Estimates, from a fitted model

For each compound: ML-estimated band gap [eV]; ML-estimated enthalpy of formation [eV per atom]
Ga3Si0.2Sn0.8Ag3Se8 | 1.76, -0.51
InP0.83Sb0.17 | 0.95, -0.30
Ba3Sb2SnS8 | 1.66, -1.29
Ba2GeSb3.2As0.8S10 | 2.07, -0.83
KCaSb | 1.42, -0.92
CsTaSe5 | 1.42, -0.79
Rb1.96K0.04LaCl5 | 6.68, -2.53
Mg0.98La0.02SnO3 | 4.53, -2.44
I4/mmm Ca0.85Ba0.15NdAlO4 | 5.55, -3.58
MgBr1.95I0.05 | 6.10, -1.80
SrLi1.94Na0.06Ta2O7 | 3.92, -3.02
Ho2SiN2O2 | 4.18, -2.73
Cs2AgICl2 | 3.74, -1.61
Sb1.99Cr0.01Te3 | 0.26, -0.12
EuTmCuTe3 | 1.22, -1.33
Mg0.25Cd0.75Se | 2.28, -0.90
P6_3/m CI3 | 2.47, 0.34
Li3Fe2Br9 | 2.12, -1.16
K3Al1.25Ga0.75P3 | 1.81, -0.68
Tl2SeBr6 | 2.04, -0.54
Cs0.21K4.79Te3 | 1.46, -1.16
H0.5P0.98As0.02O2 | 5.89, -1.86
BaCu5Au3O14 | 0.86, -0.71
Gd2(WO4)3 | 4.44, -2.73
FeBiP2H5NO9 | 2.54, -1.54
Cd0.99Hg0.01S | 2.37, -0.77
CaCdSi2O6 | 5.71, -2.93
KHoO2 | 5.96, -3.10
C2/m AlAsSe4 | 1.73, -0.46
BaCu2GeTe4 | 0.85, -0.60
SrCoLa2S5 | 1.40, -2.02
Sb4.5315P0.2385S4 | 1.30, -0.24